Neural-network predictions for possibly hypothetical materials:

H20C34N4O9 (P21) by ML-r²SCAN+rVV10 -> mean electron effective mass 11.6 electron masses
stack of two CoPtTe4 monolayers by ML-r²SCAN+rVV10 (remark: this method failed a lab check) -> work of separation 0.720 J/m²